rubidium calcium magnesium antimonide (Rb2CaMgSb2) (P21/m); ML-r2SCAN+rVV10; bulk modulus B0: 21.5 GPa
Y6Zn2In intermetallic (Immm); ML-r²SCAN; estimated E_gap: 0.00 eV
Ba6Zn3TeMo2O18 (P-1); ML-r²SCAN; average linear thermal expansion coefficient at room temperature: 13.3 ppm/K
TiHf2O6 (C2/c), Hf on Ti's site; ML-r2SCAN with HSE06 band edges (remark: further charges may be stable); transition level ε(+/0) measured from the VBM: 0.70 eV
amorphous SiO2-Y2O3-Al2O3 (molar ratio 88.3:8.4:3.4); ML-r2SCAN+rVV10 (remark: a learned potential made the glass); Young's modulus: 71 GPa
Y2Si3O3N4 (P-421m), (001) facet; ML-r²SCAN; ionization potential: 3.94 eV
tin gallium nitride (Sn10Ga6N) (P-31m); ML-r²SCAN; ωp: 4.20 eV
Gd3CuGeS7 (P63); ML-r²SCAN; hole mass: 1.38 m_0
amorphous S41Se37Si18P4; ML-r2SCAN with HSE06's shift (remark: a learned potential made the glass; this method failed a lab check); estimated optical gap E_opt from Tauc extrapolation: 2.17 eV
sodium barium sulfide (Na2BaS2) (P-3m1), S-site N (NS); an ML model of the study of a defect (r2SCAN, against HSE06's band edges) (remark: further charges may be stable); defect formation energy at mid-gap under the most favorable growth conditions: 2.10 eV
tantalum vanadium boride (TaVB4) (P6/mmm), B hopping between interstitial positions, path: the easiest; ML-r2SCAN on a learned potential's paths; barrier height for migration: 0.64 eV
NiAl(110)/BaSO4(001) interface; ML-r2SCAN+rVV10 (remark: this method failed a lab check); separation work: 0.45 J/m2